These calculated values have been blurred a little, so none is exact

Task: estimate the approximate HSE06 result for a Nb-on-Zr substitution adjacent to a Hf-on-Zr substitution in monoclinic ZrO₂.
Answer: E_bind (isolated defects minus complex) for Fermi level in the middle of the gap -0.02 eV

Task: estimate the approximate HSE06 result for O on C's site next to interstitial H in 4H-SiC (space group P63mc).
Answer: E_bind (isolated defects minus complex) for neutral pair from neutral constituents 2.13 eV

Q: What does approximate HSE06 give for a La-on-Hf substitution in ferroelectric orthorhombic HfO₂ (remark: the host may rearrange around La_Hf(+1))?
A: The donor level (+/0) above E_v is 0.81 eV.

Task: estimate the approximate HSE06 result for a N-on-O substitution adjacent to a Mg-on-Si substitution in quartz (SiO₂) (space group P3₂21) (remark: Mg_Si–N_O can rearrange into a lower defect).
Answer: donor level (+/0) above E_v 2.31 eV

Q: What does approximate HSE06 give for a Cu interstitial defect adjacent to a La-on-Al substitution in α-Al₂O₃ (space group R3̄c) (remark: the host may rearrange around La_Al–Cu_i(-1); the host may rearrange around Cu_i(-1))?
A: The E_bind (isolated defects minus complex) for La_{Al}⁰ + Cuᵢ⁻ → (La_{Al}-Cuᵢ)⁻ is 0.53 eV.

Q: What does approximate HSE06 give for a C vacancy adjacent to P on a lattice site in diamond (C)?
A: The E_bind (isolated defects minus complex) for P_{C}⁺ + V_{C}²⁻ → (P_{C}-V_{C})⁻ is 9.59 eV.

Task: estimate the approximate HSE06 result for a Mo-on-Ga substitution in monoclinic Ga₂O₃.
Answer: donor level (+/0) above E_v 3.06 eV